Estimates, from a fitted model

Columns: ML-estimated volume per atom [Å³]; ML-estimated highest phonon frequency [cm⁻¹]; ML-estimated Debye θ [K]
Ca1 Gd1 Mo1 Na1 O6 = 13.0, 800, 406
C14H20AgF12N2O2 [P2/c] = 10.2, 3293, 228
cesium gadolinium fluoride (CsGd3F10) = 15.5, 477, 291
C5 Cs2 Fe1 O1 P6 = 24, 1678, 226
P1 Pt3 Sm1 = 17.4, 343, 217
B2 C1 Nb1 = 8.8, 997, 909
LiY(SO4)2 = 12.2, 1213, 442
V2SiO7 = 13.2, 1120, 482
scandium iron iodide (Sc7FeI12) = 33, 253, 165
As2 Cs2 Mo1 O9 = 18.1, 1026, 252
AlH5C5Br3Sb = 17.7, 3067, 164
ytterbium iron bromide (Yb0.03Fe0.97Br2) = 26, 251, 163
MgBe2Br20N2O6F8 = 24, 1160, 144
Mo1 Nd1 O8 P1 Rb2 [Ibca] = 17.1, 1135, 287
FeS1.27Se0.7 = 14.7, 428, 529
SbVO5 = 13.8, 993, 404